Rough figures, taken from calculations and perturbed at random

Calculations on N at the O position next to N at the O position (N<sub>O</sub>–N<sub>O</sub>) in o-HfO<sub>2</sub> (Pca2<sub>1</sub>, no. 29) with approximate hybrid DFT (HSE06) (remark: N_O–N_O(+4) may not be converged; the host may rearrange around N_O(+7); N_O(+7) may not be converged) yield an association energy (Fermi level at the host's own trapped hole's level, positive means attraction) of -3.1 eV.